Machine-learning estimates, not calculations

Within ML-estimated HSE06, a pair made of interstitial Be and Mg at the Zn position (Beᵢ–Mg_Zn) in zinc(II) oxide is found to have an association energy ((Mg_Zn–Beᵢ)²⁺ formed from Mg_Zn⁰ + Beᵢ²⁺, positive means attraction) of 0.02 eV. Fe on Hf's site next to interstitial H in HfO2 in Pca21 was studied in ML-predicted HSE06, where its association energy (neutral pair from neutral constituents, positive means attraction) equals 4.64 eV. Within ML-HSE06, a pair made of interstitial Li and P at the O position (Liᵢ–P_O) in alpha-quartz silicon dioxide in P3₂21 is found to have an association energy (neutral pair from neutral constituents, positive means attraction) of 4.84 eV. A pair made of La at the In position and Be at the In position (La_In–Be_In) in indium(III) phosphide was studied in surrogate HSE06, where its association energy (neutral pair from neutral constituents, positive means attraction) equals 0.2 eV.